Estimates from a network trained on simulations for possibly hypothetical materials.

ML-r2SCAN+rVV10 with HSE06 band edges run on Nb(110) on a SnO₂(101) (rutile type) substrate finished: E_c − E_F at the interface = -0.33 eV
an ML model of a dielectric-dependent hybrid + SOC run on junction between β-AlₓIn₁₋ₓGaO₃ (x = 0.5) and β-(AlₓGa₁₋ₓ)₂O₃ (x = 0.375) on β-Al₁.₅In₀.₂₅Ga₀.₂₅O₃(010) (remark: this method failed a lab check) finished: valence band discontinuity ΔE_v (positive if higher in β-Al₀.₅In₀.₅GaO₃) = 0.26 eV
ML-r2SCAN meta-GGA run on Cs₄O₁₃U₂V₂ (#59) finished: formation enthalpy = -2.86 eV atom⁻¹
ML-r2SCAN meta-GGA run on O₄RuSi (#63), neutral O vacancy defect, O-rich conditions finished: defect formation enthalpy ΔH_f = 4.00 eV